A fitted model's guesses for real and hypothetical materials (not calculations).

With ML-r2SCAN+U, we obtain for AlO2H (space group Cmcm) a mh of 1.96 mₑ.
With ML-DFT (r2SCAN), we obtain for RbNa2Cu3P2 (space group R-3m, rhombohedral) a mh of 0.53 mₑ.
Calculations on C6H11As2O4P (space group P-1) with ML-r2SCAN+rVV10 yield a mh of 5.7 mₑ.
Calculations on La2Y2O5(O2) (space group P-3m1, trigonal) with ML-DFT (r2SCAN) yield a mh of 2.35 mₑ.
With ML-DFT (r2SCAN), we obtain for KCoO2 (space group P1, triclinic) a mh of 8.0 mₑ.
With ML-DFT (r2SCAN), we obtain for ZnPuN2 (space group C2/m, monoclinic) a mh of 1.39 mₑ.
Calculations on NiVO3 (space group C2/c, monoclinic) with ML-r2SCAN+U yield a mh of 5.9 mₑ.
With ML-r2SCAN+U, we obtain for Mn3O4F2 (space group P2_1/c, monoclinic) a mh of 3.9 mₑ.
Calculations on Ca2Tl6SeS5 (space group P-1, triclinic) with ML-r2SCAN+rVV10 yield a mh of 0.66 mₑ.
Calculations on Li2ZnSnS4 (space group Pc) with ML-DFT (r2SCAN) yield a mh of 1.33 mₑ.
With ML-r2SCAN+rVV10, we obtain for NaAuI6 (space group P-1, triclinic) a mh of 1.26 mₑ.
With ML-DFT (r2SCAN), we obtain for CsKUO4 (space group I4mm, tetragonal) a mh of 2.60 mₑ.